Learned estimates of DFT results for possibly hypothetical materials.

| Compound | Theory | Remark | Unrelaxed work of separation [J/m²] |
|---|---|---|---|
| Mo3Ga on amorphous SiO2 | ML-r2SCAN | a learned potential made the glass | 0.6 |
| Ag3Sr on an a-ZrO2 substrate | ML-r2SCAN | a learned potential made the glass | 1.8 |
| crystalline Ag3Ti on an a-HfSiO4 substrate | ML-r2SCAN | a learned potential made the glass | 1.4 |
| Hf3Bi on an a-HfO2 substrate | ML-r2SCAN | a learned potential made the glass | 2.3 |
| Co3Cu on an a-HfSiO4 substrate | ML-r2SCAN | a learned potential made the glass | 0.9 |
| crystalline PtMoC2 on amorphous HfO2 | ML-r2SCAN | a learned potential made the glass | 1.6 |
| crystalline NbW on an a-ZrO2 substrate | ML-r2SCAN | a learned potential made the glass | 3.3 |
| MgPb on an a-SiO2 substrate | ML-r2SCAN | a learned potential made the glass | 0.5 |
| NiSr on an a-ZrO2 substrate | ML-r2SCAN | a learned potential made the glass | 2.5 |
| largely disordered AgAl on an a-HfO2 substrate | ML-r2SCAN | a learned potential made the glass | 2.0 |
| crystalline V3NbC4 on an a-ZrO2 substrate | ML-r2SCAN | a learned potential made the glass | 1.4 |
| Nb3Sc on an a-ZrO2 substrate | ML-r2SCAN | a learned potential made the glass | 4.1 |
| AuBa on an a-Al2O3 substrate, with 2 interfacial O atoms per nm² | ML-r2SCAN | a learned potential made the glass | 2.0 |
| crystalline Pt3Hf on amorphous Al2O3 with 4.5 O/nm² between them | ML-r2SCAN | a learned potential made the glass | 3.3 |
| crystalline TiMoC2 on amorphous HfSiO4 with 4.5 O/nm² between them | ML-r2SCAN | a learned potential made the glass | 1.8 |
| Au3Mg on an a-ZrO2 substrate | ML-r2SCAN | a learned potential made the glass | 1.5 |
| largely disordered TaSi on an a-SiO2 substrate | ML-r2SCAN | a learned potential made the glass | 1.0 |
| crystalline AuMo on an a-SiO2 substrate | ML-r2SCAN | a learned potential made the glass | 0.7 |
| Os3Ir on an a-Al2O3 substrate | ML-r2SCAN | a learned potential made the glass | 1.7 |
| crystalline Zr3SiN4 on amorphous ZrO2 | ML-r2SCAN | a learned potential made the glass | 2.6 |
| CoW on amorphous HfO2 with 4.5 O/nm² between them | ML-r2SCAN | a learned potential made the glass | 2.9 |
| Zn3Mo on amorphous Al2O3 | ML-r2SCAN | a learned potential made the glass | 0.9 |
| crystalline NiRu on an a-ZrO2 substrate, with 7 interfacial O atoms per nm² | ML-r2SCAN | a learned potential made the glass | 2.0 |
| BeRu on an a-Al2O3 substrate | ML-r2SCAN | a learned potential made the glass | 2.5 |